Rough figures, taken from calculations and perturbed at random

crystal, space group, case, functional, remark, result
ZrSiO4, I41/amd, F_O-H_i complex, approximate HSE06, -, energy of the -1/-2 transition above the valence band top 5.5 eV
β-Ga2O3, -, C_O-Cl_O pair, approximate HSE06, -, ε(+1/-1) − E_V 3.26 eV
corundum (Al2O3), -, C_O-Ti_Al pair, approximate HSE06, C_O–Ti_Al(+7) may not be converged; C_O–Ti_Al(+5) may not be converged; the host may rearrange around C_O–Ti_Al(+7), E(+7/+5) − E_VBM 1.12 eV
monoclinic HfO2, P21/c, W occupying one Hf site and C occupying one O site side by side, approximate HSE06, C_O–W_Hf can rearrange into a lower defect, 0/-1 charge-state transition energy above the VBM 4.2 eV
monoclinic ZrO2, -, single Mg atom replacing Zr next to Al at a site normally held by Zr, approximate HSE06, the host may rearrange around Al_Zr–Mg_Zr(0), charge-neutral pair binding energy 1.04 eV
wurtzite GaN, P63mc, N_i defect paired with the C-on-Ga substitution at nearest-neighbour distance, approximate HSE06, -, binding energy (positive if they attract) (Fermi level at the valence band's top) 1.71 eV
β-Si3N4, -, nearest-neighbour pair of the Hf_Si substitutional defect and one B atom in place of a host Si atom, approximate HSE06, -, E_B (neutral) 0.2 eV
HfZrO4, Pc, "Mg on Hf's site next to Si on Hf's site, an ordered alloy", approximate HSE06, the host may rearrange around Mg_Hf–Si_Hf(0), E_C − ε(0/-2) 3.96 eV
CuAu-I ordered InGaAs2, P-4m2, "Sn_In substitutional defect with a vacancy on the As sublattice as its nearest neighbour, an ordered alloy", approximate HSE06, -, neutral-state association energy 0.05 eV
LaAlO3, R-3c, "Cl interstitial in the +1 charge state, rhombohedral", approximate r2SCAN, -, diffusion barrier (in all three dimensions) 2.2 eV
rock-salt MgO, -, K_int^+1, approximate r2SCAN, "The lowest form's or the saddle's largest moves, in the smaller cell and then in HSE06, add up to over 0.8 Å, so HSE06's value is less sure", kinetic barrier to long-range diffusion (in all three dimensions) 1.19 eV
silicon, -, B on the Si sublattice directly beside S occupying one Si site, approximate HSE06, -, thermodynamic charge transition level (+1/0) from the valence band 0.76 eV
wurtzite AlN, -, nitrogen vacancy beside boron substituting for aluminum, approximate HSE06, B_Al–v_N can rearrange into a lower defect, location of ε(+3/+2) above the valence band edge 1.31 eV
4H-SiC, -, "nearest-neighbor pair of an extra, interstitial C atom and B replacing a C atom", approximate HSE06, B_C–C_i(+3) has rearranged away from the named sites, defect-pair binding energy for B_C(+1) + C_i(+2) → B_C–C_i(+3) 5.21 eV
alpha-SnO, P4/nmm, substitutional N on the O sublattice next to a vacancy on the O site, approximate HSE06, -, "complex binding energy, N_O(-1) + v_O(0) → N_O–v_O(-1) 0.27 eV"
α-quartz SiO2, -, C on the Si sublattice directly beside an extra Cu atom between lattice sites, approximate HSE06, C_Si–Cu_i can rearrange into a lower defect, binding energy (positive if they attract) (C_Si(0) + Cu_i(0) → C_Si–Cu_i(0)) 1.75 eV
SrTiO3, -, "Cu on interstitial sites in charge state +1, tetragonal", approximate HSE06, -, hopping barrier for long-range diffusion (in all three dimensions) 1.21 eV
diamond, -, complex of substitutional P on the C sublattice and S replacing a C atom, approximate HSE06, -, defect-pair binding energy for P_C(+1) + S_C(0) → P_C–S_C(+1) -0.32 eV
germanium, -, "vacancy-mediated As_Ge (V_Ge partner) carrying total charge -2, unpaired electrons: 1", approximate r2SCAN, "At the lowest form or the saddle a carrier is only weakly bound, and spreads over much of the supercell; The program warned of excitonic_instability at the lowest form or on the highest hop, so an electronic state may not be the lowest", migration barrier (in all three dimensions) 0.45 eV
Si2N2O, Cmc21, F on O's site next to a vacancy of N, approximate HSE06, F_O–v_N can rearrange into a lower defect; v_N can rearrange into a lower defect, binding energy of the complex formed via F_O(+1) + v_N(+1) → F_O–v_N(+2) -0.86 eV
wurtzite ZnO, P63mc, Ga-on-Zn substitution in the first coordination shell of the N_O substitutional defect, approximate HSE06, -, E_B (neutral) 2.74 eV
bixbyite In2O3, Ia-3, single Zr atom replacing In directly beside the In vacancy, approximate HSE06, -, energy gain upon Zr_In(+1) + v_In(-3) → Zr_In–v_In(-2) 1.42 eV
zinc-blende GaAs, F-43m, complex of a Si_Ga substitution and a Zn atom occupying a Ga site, approximate HSE06, -, binding energy for E_F pinned at the valence band's top 0.26 eV
Cu2O, Pn-3m, Zn_Cu-H_i pair, approximate HSE06, -, stabilization energy of the pair in Zn_Cu(+1) + H_i(0) → Zn_Cu–H_i(+1) 0.25 eV